Rough figures, taken from calculations and perturbed at random

At the approximate HSE06 level, the Ti_Hf-Y_Hf complex in Hf0.5Zr0.5O2 in hafnia's polar orthorhombic form, with Hf and Zr in alternate (001) planes shows a -2/-3 thermodynamic level below the CBM of 0.6 eV.
According to approximate HSE06, As on Si's site next to Cl on C's site in 4H-SiC (P63mc) has an energy of the +2/+1 transition below the conduction band bottom of 0.45 eV.
According to approximate HSE06, O substituting for N directly beside the Mg-on-B substitution in bulk hexagonal BN has a CBM-referenced depth of ε(+1/0) of 4.58 eV.
According to approximate HSE06, a complex of a N atom occupying an O site and the Al vacancy in α-Al2O3 (R-3c) (remark: N_O–v_Al(+2) can rearrange into a lower defect; N_O–v_Al(+1) can rearrange into a lower defect; N_O–v_Al can rearrange into a lower defect) has a distance of the +2/+1 level below the conduction band of 5.71 eV.
According to approximate HSE06, Mg at a site normally held by Ga directly beside Mg occupying one Ga site in wurtzite GaN (P63mc) has a -1/-2 transition level relative to the CBM (downward) of 2.54 eV.
According to approximate HSE06, the Al_Mg substitutional defect next to N substituting for O in MgO (Fm-3m) has a ε(+2/+1) measured down from the conduction band edge of 5.76 eV.
At the approximate HSE06 level, a hydrogen atom at an interstitial site beside substitutional sulfur on the oxygen sublattice in beta-Ga2O3 (C2/m) (remark: S_O–H_i(+5) may not be converged; the host may rearrange around S_O–H_i(+5)) shows a CBM-referenced depth of ε(+5/+3) of 3.01 eV.
At the approximate HSE06 level, N on Te's site next to interstitial H in cubic ZnTe (remark: the host may rearrange around N_Te–H_i(-2)) shows a ε(0/-2) measured down from the conduction band edge of 0.45 eV.
According to approximate HSE06, Mo replacing an In atom in bixbyite In2O3 has a ε(+3/+2) measured down from the conduction band edge of 0.9 eV.
At the approximate HSE06 level, a nearest-neighbor pair of a C atom occupying a P site and C replacing a P atom in zinc-blende InP (F-43m) shows a +2/-2 thermodynamic level below the CBM of 0.77 eV.
According to approximate HSE06, a nearest-neighbor pair of Ti on the Zr site and substitutional Mg on the Zr sublattice in monoclinic ZrO2 (P21/c) has a CBM-referenced depth of ε(0/-2) of 3.6 eV.